Surrogate-model predictions

With surrogate DFT-HSE06, we obtain for Hf on Sn's site next to La on Sn's site in α-SnO (space group P4/nmm) a binding energy (positive if they attract) (between neutral defects) of 0.06 eV.
Calculations on nitrogen replacing oxygen adjacent to antimony replacing gallium in monoclinic gallia with ML-predicted DFT-HSE06 yield a binding energy (positive if they attract) (N_O(-1) + Sb_Ga(0) → N_O–Sb_Ga(-1)) of 0.34 eV.
Calculations on yttrium replacing indium adjacent to an oxygen vacancy defect in bixbyite indium sesquioxide with estimated DFT-HSE06 yield a binding energy (positive if they attract) (Y_In(0) + v_O(+2) → Y_In–v_O(+2)) of -0.14 eV.
With ML-DFT-r2SCAN, we obtain for interstitial palladium (Pd_i) diffusion in rutile germanium oxide (charge state +1) a migration barrier of 0.35 eV.
With estimated DFT-HSE06, we obtain for Ta on Hf's site next to Ti on Hf's site in monoclinic HfO2 (space group P21/c) (remark: shallow levels aren't counted) a transition level above valence band (-1/-2) of 5.28 eV.
With ML-estimated DFT-HSE06, we obtain for sulfur replacing arsenic adjacent to a chromium interstitial defect in ZB gallium(III) arsenide a binding energy (positive if they attract) (Fermi level at the conduction band's bottom) of 0.35 eV.
Calculations on F on P's site next to K on In's site in zinc-blende InP (space group F-43m) with surrogate DFT-HSE06 yield a binding energy (positive if they attract) (F_P(+2) + K_In(-1) → F_P–K_In(+1)) of 2.15 eV.
Calculations on a substitutional silicon dopant adjacent to a substitutional zinc dopant in germanium-I with ML-DFT-HSE06 yield a binding energy (positive if they attract) (Fermi level at mid-gap) of -0.05 eV.
With estimated DFT-r2SCAN, we obtain for vacancy-assisted diffusion of substitutional carbon on tantalum sites in WC-type tantalum mononitride a migration barrier of 3.89 eV.
Calculations on aluminum replacing zinc adjacent to beryllium replacing gallium in indium gallium zinc oxide (space group No. 10) (compositionally ordered alloy) with ML-estimated DFT-HSE06 yield a binding energy (positive if they attract) (between neutral defects) of 2.63 eV.
With ML-DFT-HSE06, we obtain for Fe on Al's site next to interstitial H in wurtzite AlN (space group P63mc) a binding energy (positive if they attract) (between neutral defects) of 2.35 eV.
Calculations on copper replacing hafnium adjacent to lanthanum replacing zirconium in ordered Hf0.5Zr0.5O2 (space group No. 7) (compositionally ordered alloy) with estimated DFT-HSE06 yield a binding energy (positive if they attract) (Cu_Hf(+1) + La_Zr(0) → Cu_Hf–La_Zr(+1)) of 1.33 eV.